Task: estimate the ML-DFT-HSE06 result for the (10-10) surface of Cd2Al2Te5 (P-3m1) (from the bulk band edges).
Answer: E<sub>vac</sub> − E<sub>VBM</sub> 5.10 eV

Task: estimate the ML-DFT-HSE06 result for RaCl<sub>2</sub> (No. 225).
Answer: estimated electronic band gap 6.44 eV

Task: estimate the ML-r²SCAN+rVV10 result for 4H-structured silicon carbide (10−10) covered by cobalt(0001) (remark: this method failed a lab check).
Answer: work of separation 3.33 J/m^2

Q: What does ML-DFT-r2SCAN give for the (021) surface of Y2V2Ni8PtAu16 (Cmm2)?
A: The WF is 4.66 eV.

Q: What does ML-r²SCAN+rVV10 with HSE06 band edges give for tetragonal tantalum dioxide (100) on sillenite Bi<sub>12</sub>GeO<sub>20</sub>(100) (remark: this method failed a lab check)?
A: The electron barrier height is 0.27 eV.

Task: estimate the ML-r²SCAN with HSE06's shift result for amorphous Si61Zr16Ba13B10 oxynitride with 48% N (remark: a learned potential made the glass; this method failed a lab check).
Answer: estimated optical band gap E<sub>g</sub> from the Tauc plot 3.79 eV

Task: estimate the ML-DFT-r2SCAN result for a neutral F vacancy (V<sub>F</sub>) in SrCuSF (No. 129) (μ_F at the F-rich limit).
Answer: formation energy E<sub>f</sub> 6.82 eV

Task: estimate the ML-DFT-r2SCAN result for ordered KNaCaSn<sub>0.875</sub>Ge<sub>0.125</sub> (No. 1).
Answer: estimated electronic band gap 0.50 eV